Surrogate-model predictions for materials that may not exist.

Calculations on CuCdO2 (Pna2_1, #33) with ML-r2SCAN yield a highest longitudinal phonon frequency at gamma of 575 cm-1.
Calculations on Mg3Al7O13F (R3c) with ML-r2SCAN yield a highest longitudinal phonon frequency at gamma of 892 cm-1.
With ML-r2SCAN, we obtain for Al3LiCs2F12 (R-3m, #166) a highest longitudinal phonon frequency at gamma of 750 cm-1.
With ML-r2SCAN, we obtain for SmSbO4 (I4_1/amd, #141) a highest longitudinal phonon frequency at gamma of 834 cm-1.
Calculations on Ca4BaS5 (C2/m, #12) with ML-r2SCAN yield a highest longitudinal phonon frequency at gamma of 332 cm-1.
With ML-r²SCAN+rVV10, we obtain for Ca2GeC6F18 (Pm, #6) a highest longitudinal phonon frequency at gamma of 1416 cm-1.
Calculations on CrIn2S4 (P-1, #2) with ML-r2SCAN yield a highest longitudinal phonon frequency at gamma of 358 cm-1.
Calculations on CaBe2Te3 (Cc) with ML-r²SCAN+rVV10 yield a highest longitudinal phonon frequency at gamma of 491 cm-1.